Estimates, from a fitted model

For each compound: ML-estimated highest Γ-point phonon frequency [cm⁻¹]; ML-estimated melting temperature T_m [kelvin]; ML-estimated formation enthalpy [eV/atom]; ML-estimated thermal conductivity κ [W/(m K)]
CdNa4P2 340 1035 -0.44 2.1
Be2Sn3S8 580 1110 -0.69 1.8
Nd3AuO6 620 2091 -2.9 2.5
Ni2FeF6 [Fm-3m] 530 1339 -2.4 4.6
Na3FeW2O9 890 1252 -2.2 2.3
CsS3As 460 691 -0.66 1.0
K2Zn0.6Pd0.4Br4 [No. 123] 260 671 -1.5 0.58
Li0.0033Na0.3267V2O5 1000 1068 -2.4 2.3
Bi3Te2 130 794 -0.14 0.9
Sr5Li2Si7Ge3 500 1291 -0.46 4.1
Na2O13SW3 1200 1003 -2.1 1.8
Cs3Rb10Sn2As7 220 872 -0.55 0.46
AuPt 150 1593 0.03 120
MgSc1.9Mn0.1Ga2 290 1348 -0.55 17
Cs2Na4Cr4Sn6O21 760 1756 -2.1 2.6
CaH2NClO3 2800 677 -1.3 1.7
Sr6Tb2Ti4O17 780 2227 -3.5 2.3
AsCrMoO7 1000 1302 -1.9 3.0
BaZn2Cl2 220 1012 -1.7 2.8
BaRuS3 390 1406 -1.2 1.0
CaIn0.6Ir0.4O3 720 1785 -2.2 2.8
SrScO3 630 2084 -3.3 5.6
EuTePO6 1000 1251 -2.5 3.2
Fe0.874Pb0.046O 530 1554 -1.5 3.9